Crystal & Space group & Method & Remark & Result \\
\hline
platinum diselenide (0001)/bismuth oxyfluoride (001) contact & - & ML-r2SCAN+rVV10 with HSE06 band edges & this method failed a lab check & hole Schottky barrier 2.45 eV \\
Cs$_{4}$Mo$_{4}$Na$_{3}$S$_{8}$Se$_{4}$Tl & C2, #5 & ML-r2SCAN+rVV10 shifted to the HSE06 gap & - & ideal solar cell efficiency η (thickness L = 0.5 μm, direct absorption) 22.0 % \\
H$_{20}$N$_{4}$O$_{4}$SbSi & P$\bar{1}$, #2 & ML-r2SCAN+rVV10 & - & estimated lowest direct energy gap with spin–orbit effects 3.40 eV \\
CdKP & I4/mmm, #139 & ML-r2SCAN meta-GGA & - & atomic volume 28.3 Å3/atom \\